* a-PTeSe (atomic ratio P:Te:Se = 29:65:6): ML-DFT (r2SCAN) (remark: a learned potential made the glass) DC dielectric constant 29
* TiK3OF5 in Cm: ML-DFT (r2SCAN) static k value 7
* monolayer ZrSe2 on TaSe2: ML-r2SCAN+rVV10 unrelaxed work of separation W_sep 0.3 J/m²
* a-HfSiO4 covered by crystalline Ag3Ta, with 2 O/nm² at the interface: ML-DFT (r2SCAN) (remark: a learned potential made the glass; this method failed a lab check) gate electrode EWF 4.6 eV
* SnN2F4 in P-1: ML-r2SCAN+rVV10 hole eff. mass 7 mₑ
* AgGa6Mn (0 0 1) surface in P4/mmm: ML-DFT (r2SCAN) H adsorption energy (r2SCAN) 0.1 eV
* a-GaAsSe (atomic ratio Ga:As:Se = 22:35:43): ML-r2SCAN+rVV10 (remark: a learned potential made the glass) ΔE_f -0.3 eV atom⁻¹
* a-Si–Nb–P–Hf–O (22.7 at.% Si, 4.5 at.% Nb, 3.5 at.% P, 1.3 at.% Hf and 68 at.% O): ML-r2SCAN with HSE06's shift (remark: a learned potential made the glass; this method failed a lab check) estimated Tauc bandgap E_g 4.9 eV
* Ca2GeO4 (dicalcium germanate) in Pnma, Cl-for-O substitution (Cl_{O}), in the growth that favours it most: ML-r2SCAN with HSE06 band edges (remark: further charges may be stable) energy of defect formation with the Fermi level at the gap centre 0.9 eV
* Mn2InFe22SnO38 in R3: ML-r2SCAN+U average electron effective mass 4 mₑ
* C6H6As2Cl4N2 in P-1: ML-r2SCAN+rVV10 hole eff. mass 4 mₑ
* film of Zr5Te4(100) (I4/m) on RbCl(100) (Fm-3m): ML-r2SCAN+rVV10 with HSE06 band edges (remark: this method failed a lab check) n-type Schottky barrier 1.7 eV